Values estimated by a neural network for possibly hypothetical materials:

According to ML-DFT (r2SCAN), the Zr3Mn–ZrO2 interface (remark: a learned potential made the glass) has an unrelaxed W_sep of 4.0 J m⁻².
At the ML-DFT (r2SCAN) level, Ba3Re on amorphous Al2O3 (remark: a learned potential made the glass) shows an unrelaxed W_sep of 2.3 J m⁻².
According to ML-DFT (r2SCAN), the crystalline W3TiN4–ZrO2 interface, with 4.5 O/nm² at the interface (remark: a learned potential made the glass) has an unrelaxed W_sep of 4.6 J m⁻².
At the ML-DFT (r2SCAN) level, the Re3Hf–HfO2 interface, with 4.5 O/nm² at the interface (remark: a learned potential made the glass) shows an unrelaxed W_sep of 3.7 J m⁻².
At the ML-DFT (r2SCAN) level, the crystalline MoSi–Al2O3 interface, with 7 O/nm² at the interface (remark: a learned potential made the glass) shows an unrelaxed W_sep of 1.9 J m⁻².
According to ML-DFT (r2SCAN), largely disordered La on amorphous SiO2 (remark: a learned potential made the glass) has an unrelaxed W_sep of 3.4 J m⁻².
According to ML-DFT (r2SCAN), the largely disordered BaLa–HfO2 interface (remark: a learned potential made the glass) has an unrelaxed W_sep of 3.0 J m⁻².
According to ML-DFT (r2SCAN), the Hf3Sn–Al2O3 interface (remark: a learned potential made the glass) has an unrelaxed W_sep of 1.9 J m⁻².
According to ML-DFT (r2SCAN), the crystalline Zr3WN4–HfO2 interface (remark: a learned potential made the glass) has an unrelaxed W_sep of 1.8 J m⁻².
According to ML-DFT (r2SCAN), Y3Cd on amorphous Al2O3 with 4.5 O/nm² between them (remark: a learned potential made the glass) has an unrelaxed W_sep of 3.4 J m⁻².
According to ML-DFT (r2SCAN), crystalline Ni3Pt on amorphous Al2O3 with 4.5 O/nm² between them (remark: a learned potential made the glass) has an unrelaxed W_sep of 1.8 J m⁻².
According to ML-DFT (r2SCAN), the largely disordered LuZn–HfO2 interface, with 4.5 O/nm² at the interface (remark: a learned potential made the glass) has an unrelaxed W_sep of 4.1 J m⁻².
According to ML-DFT (r2SCAN), the largely disordered NbPt–HfO2 interface (remark: a learned potential made the glass) has an unrelaxed W_sep of 3.5 J m⁻².
According to ML-DFT (r2SCAN), crystalline Ta3HfN4 on amorphous HfO2 (remark: a learned potential made the glass) has an unrelaxed W_sep of 1.2 J m⁻².
According to ML-DFT (r2SCAN), the NiCr–ZrO2 interface (remark: a learned potential made the glass) has an unrelaxed W_sep of 2.5 J m⁻².
According to ML-DFT (r2SCAN), the TcBe–SiO2 interface (remark: a learned potential made the glass) has an unrelaxed W_sep of 1.7 J m⁻².